Estimated by a model fitted to DFT

compound  theory  remark  work of separation [J/m²]
Zr2Ni(110) on PbO(100)  ML-estimated r²SCAN+rVV10  this method failed a lab check: work of separation  1.64
Tm(10-10) on CuBSe2(101)  ML-estimated r²SCAN+rVV10  this method failed a lab check: work of separation  2.78
Fm-3m DyH2(111) on P-3m1 Sb2Te(0001)  ML-estimated r²SCAN+rVV10  -  0.99
TaNi2(112) on BP(110)  ML-estimated r²SCAN+rVV10  this method failed a lab check: work of separation  3.45
LaCuO3(11-20) on HfSiO4(101)  ML-estimated r²SCAN+rVV10  this method failed a lab check: work of separation  1.41
Tm(0001) on SiC(100) [F-43m]  ML-estimated r²SCAN+rVV10  this method failed a lab check: work of separation  5.15
HoTl(100) on AlN(10-10)  ML-estimated r²SCAN+rVV10  this method failed a lab check: work of separation  2.31
Ba(110) deposited on In2O3(01−12) (corundum structure)  ML-estimated r²SCAN+rVV10  this method failed a lab check: a work of adhesion's change between two substrates  2.56
P-62m Pt2Ge(11-21) on P4/mmm PdHg(101)  ML-estimated r²SCAN+rVV10  -  2.47
P4/mmm CuAu(110) on Pm-3m FeNi3(110)  ML-estimated r²SCAN+rVV10  -  3.27
Pbam Ru5Si3(100) on Pmmn Ag3Sn(021)  ML-estimated r²SCAN+rVV10  -  2.7
B13C2(0001) on Ar(111)  ML-estimated r²SCAN+rVV10  this method failed a lab check: work of separation  0.18